Output of a DFT surrogate for materials that may not exist (not calculations)

We ran ML-r2SCAN+rVV10 with HSE06 band edges on single-layer h-BN contacted by Ta2Se (remark: this method failed a lab check) and found that its electron barrier is 2.65 eV. When single-layer SnSe contacted by HfSiS is calculated with ML-r2SCAN+rVV10 with HSE06 band edges (remark: this method failed a lab check), the electron barrier is 1.30 eV. When single-layer SnS contacted by CoSi2(110) is calculated with ML-r2SCAN+rVV10 with HSE06 band edges (remark: this method failed a lab check), the electron barrier is 1.10 eV. We ran ML-r2SCAN+rVV10 with HSE06 band edges on single-layer SnO contacted by HfTe2 (remark: this method failed a lab check) and found that its electron barrier is 2.63 eV. We ran ML-r2SCAN+rVV10 with HSE06 band edges on single-layer GeSe contacted by Sn(101) (remark: this method failed a lab check) and found that its electron barrier is 0.93 eV. When monolayer ZrS3 on Ti2CCl2 is calculated with ML-r2SCAN+rVV10 with HSE06 band edges (remark: this method failed a lab check), the electron barrier is 0.23 eV. When single-layer HfS2 contacted by Zn(0001) is calculated with ML-r2SCAN+rVV10 with HSE06 band edges (remark: this method failed a lab check), the electron barrier is 0.27 eV. When single-layer WSi2N4 contacted by Re(0001) is calculated with ML-r2SCAN+rVV10 with HSE06 band edges (remark: this method failed a lab check), the electron barrier is 0.88 eV. When single-layer MoSSe (S side down) contacted by Td-WTe2 is calculated with ML-r2SCAN+rVV10 with HSE06 band edges (remark: this method failed a lab check), the electron barrier is 0.33 eV. When single-layer InSe contacted by Tl(10-10) is calculated with ML-r2SCAN+rVV10 with HSE06 band edges (remark: this method failed a lab check), the electron barrier is 0.07 eV. When single-layer MoTe2 contacted by NiSi2(110) is calculated with ML-r2SCAN+rVV10 with HSE06 band edges (remark: this method failed a lab check), the electron barrier is 0.81 eV. When single-layer GeS contacted by Td-MoTe2 is calculated with ML-r2SCAN+rVV10 with HSE06 band edges (remark: this method failed a lab check), the electron barrier is 1.64 eV. When single-layer ZrS3 contacted by ZrSiSe is calculated with ML-r2SCAN+rVV10 with HSE06 band edges (remark: this method failed a lab check), the electron barrier is 0.29 eV. We ran ML-r2SCAN+rVV10 with HSE06 band edges on monolayer GaS on As(0001) (remark: this method failed a lab check) and found that its electron barrier is 0.76 eV. When single-layer MoTe2 contacted by Zr(0001) is calculated with ML-r2SCAN+rVV10 with HSE06 band edges (remark: this method failed a lab check), the electron barrier is 0.58 eV. We ran ML-r2SCAN+rVV10 with HSE06 band edges on single-layer BiOCl contacted by Ti3C2Cl2 (remark: this method failed a lab check) and found that its electron barrier is -0.02 eV.